amorphous La2O3-B2O3 (molar ratio 79:21)
functional: ML-DFT (r2SCAN)
remark: a learned potential made the glass
total dielectric constant (electronic + ionic): 22.9

amorphous Al76H11N13 at 2.341 g/cm³
functional: ML-DFT (r2SCAN)
remark: a learned potential made the glass
total dielectric constant (electronic + ionic): 15.1

amorphous GeO2-Al2O3-MgO-K2O (molar ratio 43.6:18.6:28.2:9.6)
functional: ML-DFT (r2SCAN)
remark: a learned potential made the glass
total dielectric constant (electronic + ionic): 8.0

amorphous SiO2-Lu2O3-P2O5 (molar ratio 63.9:29.9:6.1)
functional: ML-DFT (r2SCAN)
remark: a learned potential made the glass
total dielectric constant (electronic + ionic): 8.1

amorphous GeO2-SiO2-ZnO (molar ratio 42:29:29)
functional: ML-DFT (r2SCAN)
remark: a learned potential made the glass
total dielectric constant (electronic + ionic): 7.12

amorphous Si64Zr36 oxide
functional: ML-DFT (r2SCAN)
remark: a learned potential made the glass
total dielectric constant (electronic + ionic): 7.8

amorphous GeO2-Nb2O5-TiO2-Al2O3 (molar ratio 44.9:21.8:26.9:6.4)
functional: ML-DFT (r2SCAN)
remark: a learned potential made the glass
total dielectric constant (electronic + ionic): 13.3

amorphous Hf93Sc7 oxide
functional: ML-DFT (r2SCAN)
remark: a learned potential made the glass
total dielectric constant (electronic + ionic): 19.3

amorphous Hf48Ge34Zr18 oxide
functional: ML-DFT (r2SCAN)
remark: a learned potential made the glass
total dielectric constant (electronic + ionic): 15.1

amorphous CaO-SiO2-B2O3 (molar ratio 42.9:38.1:19)
functional: ML-DFT (r2SCAN)
remark: a learned potential made the glass
total dielectric constant (electronic + ionic): 7.31

amorphous Nb2O5-BaO-B2O3-La2O3 (molar ratio 27.2:52.9:11:8.8)
functional: ML-DFT (r2SCAN)
remark: a learned potential made the glass
total dielectric constant (electronic + ionic): 15.0

amorphous Al61Si39 oxynitride with 39% N
functional: ML-DFT (r2SCAN)
remark: a learned potential made the glass
total dielectric constant (electronic + ionic): 8.3

amorphous SiO2-Y2O3-P2O5-ZrO2 (molar ratio 69.6:20.5:3.7:6.2)
functional: ML-DFT (r2SCAN)
remark: a learned potential made the glass
total dielectric constant (electronic + ionic): 8.7

amorphous Ba38H33Nb29 (2.101 g/cc)
functional: ML-DFT (r2SCAN)
remark: a learned potential made the glass
total dielectric constant (electronic + ionic): 14.4

amorphous MgO-Lu2O3-SiO2 (molar ratio 80.7:10.5:8.8)
functional: ML-DFT (r2SCAN)
remark: a learned potential made the glass
total dielectric constant (electronic + ionic): 11.0

amorphous Hf0.9Ga0.1O0.98N0.65
functional: ML-DFT (r2SCAN)
remark: a learned potential made the glass
total dielectric constant (electronic + ionic): 23.1